Rough figures, taken from calculations and perturbed at random

At the approximate HSE06 hybrid DFT level, the complex formed by Sc substituting for Hf and N substituting for O in o-HfO₂ (Pca2₁, #29) shows a binding energy E_b for N_O[2+] + Sc_Hf[-] → (N_O-Sc_Hf)[+] (isolated defects minus complex) of 1.17 eV.
According to approximate HSE06 hybrid DFT, the complex formed by Mg substituting for Zn and F substituting for O in ZnO has a binding energy E_b for neutral pair from neutral constituents (isolated defects minus complex) of 0.1 eV.
According to approximate HSE06 hybrid DFT, the complex formed by Cl substituting for C and a C-on-Si antisite defect in 4H-SiC (remark: C_Si–Cl_C can rearrange into a lower defect) has a binding energy E_b for C_Si[0] + Cl_C[+] → (C_Si-Cl_C)[+] (isolated defects minus complex) of 2.58 eV.
At the approximate HSE06 hybrid DFT level, B on Ga's site next to Mg on Ga's site in wurtzite GaN (P63mc) shows a binding energy E_b for Fermi energy at the conduction band edge (isolated defects minus complex) of -0.06 eV.
According to approximate HSE06 hybrid DFT, the complex formed by a native O interstitial and Sn substituting for In in InGaZnO₄ (P2/m, #10) (compositionally ordered alloy) has a binding energy E_b for Sn_In[+] + Oᵢ[+] → (Sn_In-Oᵢ)[2+] (isolated defects minus complex) of -0.79 eV.
At the approximate HSE06 hybrid DFT level, the complex formed by an interstitial F atom and a substitutional S impurity in Ge shows a binding energy E_b for neutral pair from neutral constituents (isolated defects minus complex) of 0.71 eV.
At the approximate HSE06 hybrid DFT level, the complex formed by a native O interstitial and a native O interstitial in alpha-Al₂O₃ (R3̄c, #167) shows a binding energy E_b for Oᵢ[0] + Oᵢ[+] → (Oᵢ-Oᵢ)[+] (isolated defects minus complex) of 0.25 eV.
At the approximate HSE06 hybrid DFT level, the complex formed by an interstitial F atom and an interstitial F atom in low quartz (SiO₂) (remark: the host may rearrange around F_i–F_i(0); F_i can rearrange into a lower defect) shows a binding energy E_b for Fᵢ[0] + Fᵢ[0] → (Fᵢ-Fᵢ)[0] (isolated defects minus complex) of 2.11 eV.
According to approximate HSE06 hybrid DFT, the complex formed by an interstitial O atom and a substitutional Zn impurity in Si has a binding energy E_b for neutral pair from neutral constituents (isolated defects minus complex) of 1.03 eV.
At the approximate HSE06 hybrid DFT level, Hf on Zr's site next to a vacancy of Zr in monoclinic ZrO2 (P21/c) (remark: the host may rearrange around Hf_Zr–v_Zr(-1); Hf_Zr–v_Zr can rearrange into a lower defect; the host may rearrange around v_Zr(-1); v_Zr can rearrange into a lower defect) shows a binding energy E_b for Hf_Zr[0] + V_Zr[-] → (Hf_Zr-V_Zr)[-] (isolated defects minus complex) of -0.04 eV.
At the approximate HSE06 hybrid DFT level, La on Zr's site next to W on Hf's site in HfZrO4 (Pc) (an ordered alloy) shows a binding energy E_b for La_Zr[-] + W_Hf[2-] → (La_Zr-W_Hf)[3-] (isolated defects minus complex) of 0.31 eV.
According to approximate HSE06 hybrid DFT, the complex formed by In substituting for Ga and Be substituting for Ga in beta-Ga₂O₃ has a binding energy E_b for Be_Ga[+] + In_Ga[0] → (Be_Ga-In_Ga)[+] (isolated defects minus complex) of 0.24 eV.
According to approximate HSE06 hybrid DFT, interstitial O next to interstitial O in bixbyite In2O3 (Ia-3) has a binding energy E_b for Oᵢ[0] + Oᵢ[0] → (Oᵢ-Oᵢ)[0] (isolated defects minus complex) of 0.23 eV.